Formula; Space group; System; Theory; Remark; Result
trigonal La3As5I4Cl4O8; P-3m1; -; ML-r²SCAN; -; optical dielectric constant calculated with r2SCAN 4.8
TbAgO2; R-3m; at 300 K; ML-r²SCAN; -; lattice thermal conductivity κ_pure of isotopically pure material 13 W/m·K
orthorhombic C7H7AsO4; Pna2_1; -; ML-r2SCAN+rVV10; -; hole effective mass 7 m0
monolayer PdS2 on NiSi2(111); -; -; ML-r2SCAN+rVV10 with HSE06 band edges; this method failed a lab check; n-SBH 0.7 eV